Predictions of a model fitted to DFT (not first-principles results).

ML-r2SCAN+rVV10 run on amorphous Sb35Ge10Te55 (remark: a learned potential made the glass) finished: density = 5.79 g cm⁻³
ML-r2SCAN+rVV10 run on a-As28Bi53Sb19 (remark: a learned potential made the glass) finished: density = 7.11 g cm⁻³